Estimates, from a fitted model

Each compound, then its ML-estimated electron effective mass m_e* [m0]
K2Te3Au4, 0.221
CsBeSb, 0.380
Cr5CuS8, 0.88
Sr(GaS2)2, 0.466
Nb0.7328P0.1832O2 (P6/mmm), 2.55
Ca2Ga2S5, 0.332
Al2Fe2.77Co0.23Si3 (P-1), 1.94
FeI, 2.33